Estimates from a network trained on simulations (not simulated directly).

Task: estimate the ML-r2SCAN with HSE06's shift result for amorphous Si54La28Ti18 oxide (remark: a learned potential made the glass; this method failed a lab check).
Answer: predicted Tauc gap 4.61 eV